Estimates, from a fitted model

For each compound: ML-estimated fundamental gap [electron-volts]; ML-estimated formation enthalpy [eV/atom]
CoCu$_{2}$O$_{4}$: 0.89 -0.92
BGaS$_{3}$: 3.19 -0.74
GaKO$_{7}$V$_{2}$: 2.72 -2.34
I$_{6}$Rb$_{2}$Ti: 0.95 -1.26
Cs$_{2}$GeO$_{6}$S: 5.78 -1.98
CdGaNaTe$_{3}$: 1.64 -0.62
Ge0.24Te0.2Pb0.8Se0.76: 0.40 -0.41
Mn$_{3}$O$_{12}$Rb$_{2}$S$_{4}$: 4.81 -1.82
As$_{3}$PSi$_{2}$Zn$_{2}$: 1.86 -0.29
AlBiTeCl$_{3.8}$F$_{0.2}$: 2.10 -1.28
GdH2As0.04N0.96O5: 4.86 -1.60
Ag$_{6}$Ge$_{6}$Mg$_{11}$S$_{26}$: 2.92 -0.98
NiSe$_{0.15}$O$_{0.85}$: 2.56 -1.10
Al$_{2}$GePbSe$_{6}$: 2.03 -0.71
AlAs$_{0.5}$Sb$_{0.5}$: 1.69 -0.41
Ca$_{3}$F$_{2}$Fe$_{2}$O$_{5}$: 2.39 -2.88
Bi$_{2}$Cs$_{2}$O$_{22}$W$_{7}$Y$_{2}$: 1.36 -2.32
CaFe2GeO3N2: 1.88 -1.43
La$_{0.9702}$Gd$_{0.0098}$FeO$_{3}$: 2.13 -2.86
NiP$_{0.98}$Sb$_{0.02}$S$_{3}$: 1.67 -0.44
GaCuSe$_{1.7}$S$_{0.3}$: 1.75 -0.60
TlGeSe6: 1.54 -0.22
K4Ti3Br12: 1.81 -1.75
Cd$_{0.99}$In$_{0.01}$S: 2.46 -0.77